| compound | space group | theory | plasma energy ħω_p [eV] |
|---|---|---|---|
| monoclinic Ni2Au6Ga | P2/m | ML-r2SCAN | 5.2 |
| La8YZn5GaPt4 | Pmm2 | ML-r2SCAN | 2.6 |